Properties predicted by machine learning for possibly hypothetical materials.

Th3AlP5 in I-42d, #122
functional: ML-r²SCAN+rVV10
vibrational free energy at 50 K: 37.3 meV atom⁻¹

Ca2LaKF8 in I4/mmm, #139
functional: ML-r²SCAN
vibrational free energy at 50 K: 42.7 meV atom⁻¹

SnS in F-43m, #216
functional: ML-r²SCAN+U
vibrational free energy at 50 K: 24.5 meV atom⁻¹

MgGe2 in P21/m
functional: ML-r²SCAN
vibrational free energy at 50 K: 30.4 meV atom⁻¹

MoVO3 in P-1, #2
functional: ML-r²SCAN+U
vibrational free energy at 50 K: 69.2 meV atom⁻¹

RaCO3 in Pmmn, #59
functional: ML-r²SCAN
vibrational free energy at 50 K: 91.7 meV atom⁻¹

Na2Ni2Mo3O12 in I4/m, #87
functional: ML-r²SCAN+U
vibrational free energy at 50 K: 67.6 meV atom⁻¹

Na7BiS3O3 in R3, #146
functional: ML-r²SCAN
vibrational free energy at 50 K: 38.9 meV atom⁻¹